Machine-learning estimates, not calculations

Within estimated r²SCAN+rVV10, Im-3m Cs(100) on Pm-3m SrMg(110) is found to have a work of separation of 0.37 J/m². Within estimated r²SCAN+rVV10, a film of Ba(110) on O-terminated PtCoO2(0001) (remark: this method has passed no lab check, and failed one on pairs that react) is found to have a work of separation of 4.25 J/m². Pnnm CuSe2(001) on top of P-31c Ti3O(0001) was studied in estimated r²SCAN+rVV10, where its work of separation equals 4.18 J/m². Within estimated r²SCAN+rVV10, I-42d MgGeP2(100) on top of Cmc21 Bi2GeO5(100) is found to have a work of separation of 1.53 J/m².